At the ML-r²SCAN+rVV10 shifted to the HSE06 gap level, β-hafnium nitride chloride shows a refractive index at 589 nm for light polarized along c of 2.21.
At the ML-r²SCAN shifted to the HSE06 gap level, Ga2K2As2O7 (P-3m1) shows a n⊥c (λ = 589 nm) of 1.75.
At the ML-r2SCAN meta-GGA level, Rb3PO3S (P21/m) shows an electron DOS effective mass of 0.46 m_0.
According to ML-r2SCAN meta-GGA, Cr3V9O2 (P-3m1) has a resistivity–mean free path product (ρλ) of 20.0 ×10⁻¹⁶ Ω m².
At the ML-r²SCAN+U level, IrFe2Ba3O9 (P-3m1) shows an elastic constant C13 of 81 GPa.
At the ML-r²SCAN shifted to the HSE06 gap level, Nb8BaS14 (Pbam) shows an absorption coefficient at 589 nm from direct transitions of 25.2 per μm.
At the ML-r2SCAN meta-GGA level, a (101)-oriented surface of bismuth arsenate (BiAsO4) (I41/amd) shows a filled surface-state position with respect to the VB maximum of 0.239 eV.
According to ML-r²SCAN+rVV10, PbTlRbBr6 (P312) has an effective hole mass along the crystallographic c axis of 9.1 m_0.
According to ML-HSE06 with spin–orbit coupling, an In0.125Al0.5Ga0.375N/In0.3125Al0.4375Ga0.25N heterostructure grown on AlN(0001) has a predicted band gap Eg of In0.3125Al0.4375Ga0.25N of 2.56 eV.
At the ML-r²SCAN+rVV10 level, cubic NiAl(111) deposited on tetragonal HfH2(101) shows a Φ(NiAl) − Φ(HfH2) of 0.74 eV.
According to ML-r²SCAN with HSE06 band edges, substitutional Sb on the Te site (Sb_Te) in SnTe3O8 (Ia-3) (in the growth limit that most favours this defect) (remark: further charges may be stable) has a defect formation energy ΔHD,q (q = +1, EF = EV) of -0.03 eV.
At the ML-r²SCAN+rVV10 level, orthorhombic IrSi(010) deposited on orthorhombic SrCaSi(001) shows a potential step due to the interface dipole of 2.80 eV.
At the ML-r2SCAN meta-GGA level, Ti2Ru5NHf2 (P4/mbm) shows an interband part of Im ε(ω) at a photon energy of 3 eV of 28.3.
At the ML-r²SCAN+rVV10 level, GeZn2Se3 (Cmcm) shows a ΘD of 216 K.
According to ML-r2SCAN meta-GGA, SnBaGe3O9 (P-6c2) has a max. longitudinal piezo voltage constant g of 9 mV m/N.
At the ML-HSE06 hybrid DFT level, Ga3HO2S2 (P3m1) shows a predicted minimum direct band gap of 3.51 eV.